Estimates, from a fitted model

Columns: ML-estimated C_13 [GPa]; ML-estimated enthalpy of formation [eV per atom]; ML-estimated bulk modulus [GPa]; ML-estimated room-temperature thermal conductivity [W/(m K)]; ML-estimated linear thermal expansion coefficient [ppm/K]
ClAl4 36.4 -0.43 58 28.2 18
BaSn(BO3)2 66 -2.7 92 4.69 9
Ca0.92Eu0.08 14.3 -0.05 17.4 41.1 23
Ge3P4 33.1 -0.09 52 8.7 9
KNa0.85Ag0.15MoO4 25.6 -2.1 37.1 1.35 26
Ce2AuSn2 49.4 -0.8 68 1.18 15
Zr12Fe2Sb4P3 79 -1.0 126 7.0 10
VFe4Ag3O10 100 -1.5 131 2.12 8
Zr0.7Ce0.3O2 98 -3.7 160 4.37 7.7
Bi0.75As0.25 28.1 0.00 37.5 5.2 13
SrBrI 16.2 -2.2 25.4 0.74 30
VSi2C3 94 -0.25 203 40.8 4.3
Fe2S3 39.3 -0.54 62 5.1 18
CeCu4Cd2 68 -0.17 86 21.2 17
K2Ag3AsN2O10 24.5 -0.8 35.4 0.74 28
Mn0.98Co0.01Ca0.01C0.95Se0.05O3 74 -1.8 110 3.58 13